This document contains no calculations or measurements, only machine-learned estimates of what each named method would give. Some random noise has been added.

Based on ML-r²SCAN, the segregation energy (energy change on moving the dopant from inside the semiconductor to its most stable interface site) for indium on a host lattice site placed at the ZrGe (FeB type)-on-Ge(001) interface (remark: an idealized interface) is estimated at -1.1 eV.
Evaluating the relaxed work of separation (cost per unit area of detaching the film, with the impurity on the more favourable face) for an interface holding sulfur at a coverage of 2/3 ML between Cu(111) and rock salt-structured TiN(110) (remark: not checked against measurements) with ML-r²SCAN gives 0.7 J m-2.
Checked the ML-HSE06 binding energy (positive if they attract) (between neutral defects) for a complex of a substitutional Fe impurity and a substitutional Se impurity in elemental silicon-I and got about 1.9 eV.
For the S<sub>i</sub>-As<sub>Ca</sub> associate in cubic CaF<sub>2</sub>, the ML-HSE06 binding energy E<sub>b</sub> (energy cost of separating the pair) for neutral defects is 5.51 eV.
Question: For platinum at an interstitial site at the junction of Yb3Ge5 and Ge(001) (remark: an idealized interface), what is the dopant segregation energy (positive if the dopant prefers the semiconductor interior to every interface site) in ML-r²SCAN? Answer: -3.6 eV.
Q: What is the ML-HSE06 capture energy (drop in energy on adding one neutral interstitial to the neutral cluster) for a single sodium interstitial attached to a vacant site bordered by one Se in substitutional positions in silicon-I? A: about 2.6 eV.
